Au₅PdSr₆ (Cmmm)
functional: ML-DFT-r2SCAN
plasma energy: 5.30 eV

ordered Ta₀.₅Nb₀.₅Se₂ (C2/m)
functional: ML-r²SCAN+rVV10
plasma energy: 3.65 eV

Sr₁₆Cu₅Si₇Rh₁₉ (Pm)
functional: ML-DFT-r2SCAN
plasma energy: 2.10 eV

W₃Ir₅Ni₂Zr₄N₆ (P4mm)
functional: ML-DFT-r2SCAN
plasma energy: 3.58 eV

Au₂Ag₃La₄ (P-3m1)
functional: ML-DFT-r2SCAN
plasma energy: 3.17 eV

GaNiV₄C₂ (P-6m2)
functional: ML-DFT-r2SCAN
plasma energy: 2.79 eV

PdGaBa (Im-3m)
functional: ML-r²SCAN+rVV10
plasma energy: 4.07 eV

Ga₄Fe₅Tc (Pmmm)
functional: ML-DFT-r2SCAN
plasma energy: 2.68 eV

RuIr₄Mo₃Al₄ (P3m1)
functional: ML-DFT-r2SCAN
plasma energy: 3.31 eV

ScCr4S8 (R-3m)
functional: ML-DFT-r2SCAN
plasma energy: 1.33 eV

Ca₄CuMg₅ (P4/mmm)
functional: ML-DFT-r2SCAN
plasma energy: 5.30 eV

Mn2Ag8Te (C2/m)
functional: ML-DFT-r2SCAN
plasma energy: 3.90 eV

Ca2NbIr3 (P63/mmc)
functional: ML-DFT-r2SCAN
plasma energy: 3.93 eV

Be₄CuPt (F-43m)
functional: ML-DFT-r2SCAN
plasma energy: 5.19 eV

Pt₄Cr₂Si (I4/mmm)
functional: ML-DFT-r2SCAN
plasma energy: 3.26 eV

Rh₉Ga₁₀Al₅Ca₂Sr₄ (Pmma)
functional: ML-DFT-r2SCAN
plasma energy: 3.05 eV